Machine-learning estimates, not calculations

Within estimated HSE06, Cd on Hf's site next to Sn on Hf's site in baddeleyite-type HfO2 is found to have an energy gain upon Cd_Hf(-2) + Sn_Hf(0) → Cd_Hf–Sn_Hf(-2) of 0.12 eV.
A complex of a single H interstitial and C at a site normally held by O at nearest-neighbour separation in wurtzite ZnO was studied in ML-estimated HSE06, where its stabilization energy of the pair in C_O(-1) + H_i(+1) → C_O–H_i(0) equals 1.47 eV.